Compound; Functional; Remark; Result
AlAs/In0.4375Al0.5625As0.8125P0.1875 interface, strained to GaAs (001); ML-HSE06 + SOC; this method failed a lab check; ΔE_v (AlAs relative to In0.4375Al0.5625As0.8125P0.1875) -0.3 eV
Hg0.6875Zn0.3125S0.1875Se0.8125/In0.625Ga0.375As0.125P0.875 interface, strained to GaAs (001); ML-HSE06 + SOC; this method failed a lab check; ΔE_v (Hg0.6875Zn0.3125S0.1875Se0.8125 relative to In0.625Ga0.375As0.125P0.875) 0.1 eV